Surrogate-model predictions

crystal, theory, remark, work of separation [J/m²]
cubic ZnS (110)/trigonal Mg₃Nb₆O₁₁ (11-20), estimated r²SCAN+rVV10, -, 1.07
spinel ZnCr₂O₄ (110)/cubic ZnSe (110), estimated r²SCAN+rVV10, -, 1.11
hexagonal TaS₂ (0001)/orthorhombic Ca₃GeO (110), estimated r²SCAN+rVV10, this method failed a lab check: work of separation, 1.75
body-centered tetragonal In (001)/SiC (110) (F-43m), estimated r²SCAN+rVV10, this method failed a lab check: work of separation, 1.89
Fm-3m ScB12(100) on Fd-3m YNi2(100), estimated r²SCAN+rVV10, -, 4.42
P63/mmc Sm(0001) on Cc Ga2S3(010), estimated r²SCAN+rVV10, this method failed a lab check: work of separation, 2.37
Pmmn CuTe(001) on P63/mmc TaS2(0001), estimated r²SCAN+rVV10, -, 0.34
hexagonal Re (0001)/rhombohedral CrBr₃ (0001), estimated r²SCAN+rVV10, this method failed a lab check: work of separation, 0.46
Pmmn RuB2(110) on R-3m SrCN2(01-12), estimated r²SCAN+rVV10, this method failed a lab check: work of separation, 1.46
cubic YZn (100)/β-TeO₃ (01-12), estimated r²SCAN+rVV10, this method failed a lab check: work of separation, 9.28
hexagonal VB₂ (10-11)/hexagonal MoS₂ (0001), estimated r²SCAN+rVV10, this method failed a lab check: work of separation, 0.54
cubic CoGa (110)/1:2 ordered perovskite Ba₃MgNb₂O₉ (11-20), estimated r²SCAN+rVV10, this method failed a lab check: work of separation, 1.18
P63/mmc Re(10-10) on Fm-3m Pb(111), estimated r²SCAN+rVV10, -, 2.53
Fe (110) deposited on NaCl (001), estimated r²SCAN+rVV10, this method failed a lab check: a work of adhesion's change between two substrates, 0.48
hexagonal YGa₂ (10-11)/rhombohedral ScCl₃ (0001), estimated r²SCAN+rVV10, this method failed a lab check: work of separation, 0.28
tetragonal VNi₃ (101)/orthorhombic Ta₃N₅ (001), estimated r²SCAN+rVV10, this method failed a lab check: work of separation, 3.64
L12 NbIr₃ (100)/antiperovskite Na₃OCl (100), estimated r²SCAN+rVV10, this method failed a lab check: work of separation, 2.32
trigonal Ti₆O (0001)/CsCl-type TbZn (100), estimated r²SCAN+rVV10, -, 3.41
rhombohedral As (0001)/tetragonal BiOF (001), estimated r²SCAN+rVV10, this method failed a lab check: work of separation, 0.27
trigonal TiTe₂ (0001)/cubic PbTe (100), estimated r²SCAN+rVV10, this method failed a lab check: work of separation, 0.37
MoSi2-type TaNi₂ (110)/rhombohedral Bi₂Te₃ (0001), estimated r²SCAN+rVV10, this method failed a lab check: work of separation, 1.58
P6322 Ni3N(10-11) on R-3m Al4C3(0001), estimated r²SCAN+rVV10, this method failed a lab check: work of separation, 3.02
cubic LuPd (100)/rock-salt TbN (100), estimated r²SCAN+rVV10, this method failed a lab check: work of separation, 2.68
Ca(001) on Mo-ended MoB2(0001) (rhombohedral MoB2 structure), estimated r²SCAN+rVV10, "this method has passed no lab check, and failed one on pairs that react", 2.05